Estimates for ideal, clean interfaces

| Compound | Functional | Remark | Result |
|---|---|---|---|
| ZrAl3 (001) (I4/mmm) on top of V3Si (100) (Pm-3n) | ML-estimated r2SCAN+rVV10 | - | separation work 3.5 J m⁻² |
| MgB2 (10-11) (P6/mmm) on top of FeSi (110) (P213) | ML-estimated r2SCAN+rVV10 | this method failed a lab check: work of separation | separation work 2.6 J m⁻² |
| Cr3C2 (001) (Pnma) on top of Pd (111) (Fm-3m) | ML-estimated r2SCAN+rVV10 | - | separation work 4.5 J m⁻² |
| CaCN2 (01-12) (R-3m) on top of Sm2O2S (0001) (P-3m1) | ML-estimated r2SCAN+rVV10 | - | separation work 0.8 J m⁻² |
| P63mc MoN(10-10) on Fd-3m ZnCr2O4(100) | ML-estimated r2SCAN+rVV10 | this method failed a lab check: work of separation | separation work 3 J m⁻² |
| Mo (100) (Im-3m) on top of PbS (100) (Fm-3m) | ML-estimated r2SCAN+rVV10 | this method failed a lab check: work of separation | separation work 2.9 J m⁻² |
| LaPt2 (111) (Fd-3m) on top of Hf2Ge (112) (I4/mcm) | ML-estimated r2SCAN+rVV10 | - | separation work 3.3 J m⁻² |
| BaWO4 (112) (I41/a) on top of Ba2ZnSb2 (011) (Ibam) | ML-estimated r2SCAN+rVV10 | - | separation work 0.6 J m⁻² |
| Re(0001) on TaN-ended TaN(10−11) (tungsten carbide structure) | ML-estimated r2SCAN+rVV10 | this method has passed no lab check, and failed one on pairs that react | ideal work of separation (W_sep) 4.1 J m⁻² |
| PtAl (111) (P213) on top of LiNbO2 (0001) (P63/mmc) | ML-estimated r2SCAN+rVV10 | this method failed a lab check: work of separation | separation work 1.5 J m⁻² |
| CdZnTe2 (112) (P-4m2) [zincblende (110)] on top of RbTmS2 (10-14) (R-3m) | ML-estimated r2SCAN+rVV10 | - | separation work 0.4 J m⁻² |
| NiB (111) (Cmcm) on top of AlF3 (01-12) (R-3c) | ML-estimated r2SCAN+rVV10 | this method failed a lab check: work of separation | separation work 0.2 J m⁻² |
| Fd-3m LuIr2(111) on I-42d ZnCN2(100) | ML-estimated r2SCAN+rVV10 | this method failed a lab check: work of separation | separation work 2 J m⁻² |
| SiTe2 (0001) (P-3m1) on top of SnS2 (0001) (P-3m1) | ML-estimated r2SCAN+rVV10 | this method failed a lab check: work of separation | separation work 0.3 J m⁻² |
| Cu3Au (111) in contact with YSi (010) (CrB type) | ML-estimated r2SCAN+rVV10 | this method has passed no lab check, and failed one on pairs that react | ideal work of separation (W_sep) 2.6 J m⁻² |
| P6/mmm YGa2(10-11) on Fm-3m Cu(111) | ML-estimated r2SCAN+rVV10 | - | separation work 2.6 J m⁻² |